Properties predicted by machine learning for known or invented materials (not simulated directly):

formula & space group & system & method & remark & defect formation energy with EF halfway between the VBM and CBM [eV] \\
\hline
MgZn4S5 & R3m & N on S's site, in the growth that favours it most & ML-r2SCAN+rVV10 with HSE06 band edges & further charges may be stable & 1.43 \\
BaYBS4 & P21/m & Cr on B's site, in the growth that favours it most & ML-r2SCAN+rVV10 with HSE06 band edges & further charges may be stable & 0.82 \\